Estimates for ideal, clean interfaces

Im-3m W(111) on Fm-3m Co2FeSi(111) was studied in estimated r2SCAN+rVV10, where its work of separation per unit area equals 6.4 J/m^2.
orthorhombic SrCO3(100) grown on tetragonal Ca3BN3(110) was studied in estimated r2SCAN+rVV10, where its work of separation per unit area equals 0.93 J/m^2.
Within estimated r2SCAN+rVV10, P4/mbm Hf3Si2(111) on Fm-3m PtSn2(111) is found to have a work of separation per unit area of 2.4 J/m^2.
Within estimated r2SCAN+rVV10, cubic Nb3Sn(111) grown on trigonal SrMg2N2(0001) (remark: this method failed a lab check: work of separation) is found to have a work of separation per unit area of 2.67 J/m^2.
cubic AlP(110) grown on perovskite NdRhO3(100) was studied in estimated r2SCAN+rVV10, where its work of separation per unit area equals 2.5 J/m^2.
Within estimated r2SCAN+rVV10, hexagonal Si3N4(11-20) grown on monoclinic Bi2O3(010) is found to have a work of separation per unit area of 1.5 J/m^2.
Within estimated r2SCAN+rVV10, CsCl-type NdHg(110) grown on trigonal SiO2(10-10) (remark: this method failed a lab check: work of separation) is found to have a work of separation per unit area of 2.84 J/m^2.
Within estimated r2SCAN+rVV10, tetragonal CdZnTe2(001) [zincblende (100)] grown on rock-salt LiF(100) is found to have a work of separation per unit area of 0.29 J/m^2.